# Approximate values from a learned model

When C7NaO (Pnma) is calculated with ML-hybrid DFT (HSE06), the estimated bandgap is 0.0 eV. We ran ML-hybrid DFT (HSE06) on AlBr2Cl2LiO6S3 (P-1) and found that its estimated bandgap is 3.5 eV. When ordered Ba2.5Ca1.5Mn3FeO12 (Pm) is calculated with ML-hybrid DFT (HSE06), the estimated bandgap is 0.0 eV. When Al5BiSr (P4/mmm) is calculated with ML-hybrid DFT (HSE06), the estimated bandgap is 0.0 eV. We ran ML-hybrid DFT (HSE06) on LaTi4In (F-43m) and found that its estimated bandgap is 0.0 eV. When F3MnTl (Pm-3m) is calculated with ML-hybrid DFT (HSE06), the estimated bandgap is 4.4 eV. When Fe3O6RuSe3Tc2 (P-1) is calculated with ML-hybrid DFT (HSE06), the estimated bandgap is 1.1 eV. We ran ML-hybrid DFT (HSE06) on CsSnSbTe3 (P3m1) and found that its estimated bandgap is 0.8 eV. When Au2CaF8 (I422) is calculated with ML-hybrid DFT (HSE06), the estimated bandgap is 4.4 eV. We ran ML-hybrid DFT (HSE06) on BaO3Zn2 (Fddd) and found that its estimated bandgap is 3.5 eV. We ran ML-hybrid DFT (HSE06) on IrLiMgO4 (Imma) and found that its estimated bandgap is 1.8 eV. When Er2Ge2Ni (P4/mbm) is calculated with ML-hybrid DFT (HSE06) (remark: 4f levels left out), the estimated bandgap is 0.0 eV. When P3O6F3 (R3m) is calculated with ML-hybrid DFT (HSE06), the estimated bandgap is 7.8 eV. When Np2Rb6Se12TeU2 (P1) is calculated with ML-hybrid DFT (HSE06), the estimated bandgap is 1.2 eV. When Cs4Cu2Si3Sn2Te11 (Cm) is calculated with ML-hybrid DFT (HSE06), the estimated bandgap is 1.6 eV. When Li5W3O11(OH) (P-1) is calculated with ML-hybrid DFT (HSE06), the estimated bandgap is 6.3 eV. When O12PRa2Ta3 (Pbam) is calculated with ML-hybrid DFT (HSE06), the estimated bandgap is 4.4 eV. We ran ML-hybrid DFT (HSE06) on Ge32OsP31 (P3) and found that its estimated bandgap is 0.8 eV. When AlInNi2O5 (P2_1/m) is calculated with ML-hybrid DFT (HSE06), the estimated bandgap is 3.2 eV. We ran an ML model of an optimally tuned hybrid on Bi6O19Pt5Sr3 (P1) and found that its estimated bandgap is 1.6 eV. When CaGeIn2Te4 (P2/m) is calculated with ML-hybrid DFT (HSE06), the estimated bandgap is 0.0 eV. We ran ML-hybrid DFT (HSE06) on O2Ra5Sb2 (P-1) and found that its estimated bandgap is 1.5 eV. When Mo3N4O6S2Si2W2 (P3) is calculated with ML-hybrid DFT (HSE06), the estimated bandgap is 1.6 eV. When F12Mg5MoO6Zn4 (P-1) is calculated with ML-hybrid DFT (HSE06), the estimated bandgap is 3.4 eV. When Ba3Br4EuF4 (P4mm) is calculated with ML-hybrid DFT (HSE06), the estimated bandgap is 3.4 eV. We ran ML-hybrid DFT (HSE06) on AlSn5Te8 (P-42m) and found that its estimated bandgap is 0.0 eV. We ran ML-hybrid DFT (HSE06) on AcCs3O8Pa2 (P-3m1) and found that its estimated bandgap is 4.9 eV. We ran ML-DD-r²SCANH with spin-orbit coupling on AgInRbSe4Tl (I-4) and found that its estimated bandgap is 1.2 eV. We ran ML-hybrid DFT (HSE06) on B2F6Se (P3_121) and found that its estimated bandgap is 3.3 eV. When ordered NaMg0.75Cd0.25Cl3 (Cmc2_1) is calculated with ML-hybrid DFT (HSE06), the estimated bandgap is 5.5 eV. When GeTe2 (I-42d) is calculated with ML-GW (G0W0 from r²SCAN), the estimated bandgap is 1.0 eV. We ran ML-hybrid DFT (HSE06) on La3N4Y (I-43m) and found that its estimated bandgap is 1.0 eV.